ML-r2SCANh predicts that CdZnAsBr [Pmma, No. 51] has a predicted energy gap of 2.1 eV.

ML-r2SCAN+rVV10 predicts that Rb7BaSbTe3 [Immm, No. 71] (remark: without LO-TO splitting) has a highest optical phonon frequency at Γ of 133 cm^-1.

ML-r2SCAN+rVV10 with HSE06 band edges predicts that a ZrW2(110)/SrMg2As2(0001) Schottky contact (remark: this method failed a lab check) has an n-SBH of 0.4 eV.

ML-HSE06 gives the (001) face of Ag2MgZrSe4 [I-42m, No. 121] (from the bulk band edges) an ionization energy of 6.4 eV.